Machine-learning estimates, not calculations

According to estimated HSE06 hybrid DFT, the (Ti_Hf + Na_i) complex in orthorhombic HfO2 (hafnium oxide) in Pca2_1 has an association energy (Fermi level at the host's own trapped hole's level, positive if bound) of 0.15 eV. According to ML-predicted HSE06 hybrid DFT, B on C's site next to P on C's site in 3C-SiC in F-43m has an association energy (E_F at the CBM, positive if bound) of 0.52 eV.